Estimates, from a fitted model

Columns: ML-estimated band gap energy [eV]; ML-estimated average volume per atom [Å³ per atom]
ZrAl2S5: 2.46 19.81
Li4ScSb3O8: 3.42 13.43
Na2Ba2O3: 3.92 18.43
SrBiSe3: 0.71 28.6
KAs2I3O13: 3.90 15.52
C0.8H2OTe0.2: 3.86 9.95
Pnma HINa2O: 4.67 22.7
Ba2SrSb2: 1.38 42.5
Tb4MnSe7: 1.55 24.0
ZnS0.84Se0.16: 3.29 20.2
Cc Cd3.75Zn0.25GeS6Co0.005: 2.56 23.4
Sm2MnMg0.95Co0.05O6: 2.05 11.28
Ba0.4Sr0.6LiAs: 1.53 24.7
CuIr2O4: 0.74 11.13
Cd0.24Sr0.76Se: 2.75 28.6
PrScNd3I3O6: 4.08 20.9